Surrogate-model predictions

{"formula": "Pm-3n Mo3Ga(110) on Ia-3 Sc2O3(110)", "xc": "estimated r2SCAN+rVV10", "remark": "this method failed a lab check: work of separation", "work of separation [J m⁻²]": 2.02}
{"formula": "Ar (100) [Fm-3m] on top of ZnTe (110) [F-43m]", "xc": "estimated r2SCAN+rVV10", "work of separation [J m⁻²]": 0.13}
{"formula": "FePt (001) [P4/mmm] on top of WN (10-12) [P-6m2]", "xc": "estimated r2SCAN+rVV10", "work of separation [J m⁻²]": 5.33}
{"formula": "WSi2 (101) [I4/mmm] on top of KO (111) [Cmce]", "xc": "estimated r2SCAN+rVV10", "remark": "this method failed a lab check: work of separation", "work of separation [J m⁻²]": 0.68}
{"formula": "Li (110)/Mo-ended CuAl2-type Mo2B (001) stack", "xc": "estimated r2SCAN+rVV10", "remark": "this method has passed no lab check, and failed one on pairs that react", "work of separation [J m⁻²]": 2.17}
{"formula": "RbLuS2 (10-14) [R-3m] on top of CuInTe2 (110) [I-42d]", "xc": "estimated r2SCAN+rVV10", "work of separation [J m⁻²]": 0.43}
{"formula": "SrTl (100) [Pm-3m] on top of SrCaSi (001) [Pnma]", "xc": "estimated r2SCAN+rVV10", "remark": "this method failed a lab check: work of separation", "work of separation [J m⁻²]": 1.25}
{"formula": "Pm-3m PaIr3(100) on Pm-3m Sr3SnO(100)", "xc": "estimated r2SCAN+rVV10", "work of separation [J m⁻²]": 2.67}